tetragonal Ti2Ni2SnPt (I-42d, no. 122) (300 K) was studied in ML-r2SCAN, where its median lifetime (heat carriers) equals 25 ps.
Within ML-r2SCAN+rVV10, triclinic C9H20Br2N2O5P (P-1, no. 2) is found to have a distance to the next conduction band of 0.2 eV.
Within ML-r2SCAN+U, Sm2MnAlO6 (P21/c) is found to have a volume of 11 Å³/atom.
trigonal Li2AlCu13Ni2 (P-31m, no. 162) was studied in ML-r2SCAN, where its longitudinal sound speed equals 5.2 km/s.
Within ML-r2SCAN+rVV10 and r2SCAN, CsLaSe2 (R3) is found to have a strongest infrared line of 122 cm-1.
cubic manganese mononitride (Fm-3m, no. 225) was studied in ML-r2SCAN, where its Debye temperature of the mean phonon frequency equals 624 K.
cubic VCoP (F-43m, no. 216) was studied in ML-r2SCAN, where its resistivity times mean free path equals 16 ×10⁻¹⁶ Ω m².
Within ML-r2SCAN, La2TaCl4Ge3 (P-4m2) is found to have an elastic constant (C33) of 87 GPa.
Within ML-r2SCAN shifted to the HSE06 gap, monoclinic MgOs(PO4)2 (C2/m, no. 12) is found to have a birefringence at 589 nm of 0.23.
AlV2Pt8 (C2/m) was studied in ML-r2SCAN, where its largest spin moment within a sphere equals 1.3 μB.
Within ML-r2SCAN+U, tetragonal Rb4PuO5 (I4, no. 79) (300 K) is found to have a median lifetime (heat carriers) of 6 ps.
orthorhombic SrAl2GeO3N2 (P2_12_12_1, no. 19) was studied in ML-r2SCAN, where its largest longitudinal e equals 0.2 C/m².